Estimates for ideal, clean interfaces

When a Cmc2$_1$ Ag$_5$SbS$_4$(010)/R$\bar{3}$m RbYS$_2$(10$\bar{1}$4) stack is calculated with ML-r2SCAN+rVV10, the work of separation W$_{sep}$ is 0.64 J/m². When an Imm2 Cu$_2$GeTe$_3$(101)/P4$_2$/nmc ZrO$_2$(101) stack is calculated with ML-r2SCAN+rVV10 (remark: this method failed a lab check: work of separation), the work of separation W$_{sep}$ is 0.76 J/m². We ran ML-r2SCAN+rVV10 on a P4$_2$/mnm IrO$_2$(100)/R$\bar{3}$m B$_6$As(10$\bar{1}$1) stack (remark: this method failed a lab check: work of separation) and found that its work of separation W$_{sep}$ is 4.29 J/m². We ran ML-r2SCAN+rVV10 on a P6$_3$mc Ru$_7$B$_3$(11$\bar{2}$0)/Pnma Ir$_2$Si(010) stack and found that its work of separation W$_{sep}$ is 4.55 J/m². We ran ML-r2SCAN+rVV10 on a R$\bar{3}$m Sb(0001)/Fm$\bar{3}$m Rh(100) stack and found that its work of separation W$_{sep}$ is 2.73 J/m². When an I4/mmm Na$_2$HgO$_2$(001)/R$\bar{3}$m RbLaO$_2$(10$\bar{1}$4) stack is calculated with ML-r2SCAN+rVV10, the work of separation W$_{sep}$ is 0.48 J/m². When a P2$_1$3 RhSi(100)/P4$_1$2$_1$2 TeO$_2$(101) stack is calculated with ML-r2SCAN+rVV10 (remark: this method failed a lab check: work of separation), the work of separation W$_{sep}$ is 1.25 J/m². We ran ML-r2SCAN+rVV10 on Zn(0001) on NbO(110) (niobium monoxide structure) (remark: this method has passed no lab check, and failed one on pairs that react) and found that its work of separation W$_{sep}$ is 2.25 J/m². When a Pm$\bar{3}$m ZrRu(110)/I$\bar{4}$2d ZnSnSb$_2$(110) stack is calculated with ML-r2SCAN+rVV10 (remark: this method failed a lab check: work of separation), the work of separation W$_{sep}$ is 2.17 J/m². When a P6$_3$/mmc CuS(0001)/Pmc2$_1$ InGaN$_2$(010) [wurtzite (10-10)] stack is calculated with ML-r2SCAN+rVV10 (remark: this method failed a lab check: work of separation), the work of separation W$_{sep}$ is 1.63 J/m². We ran ML-r2SCAN+rVV10 on P-4m2 InGaP2(001) [zincblende (100)] on F-43m GaP(110) and found that its work of separation W$_{sep}$ is 1.05 J/m². When I4/mmm SnF4(001) on F-43m VFeSb(100) is calculated with ML-r2SCAN+rVV10, the work of separation W$_{sep}$ is 1.9 J/m².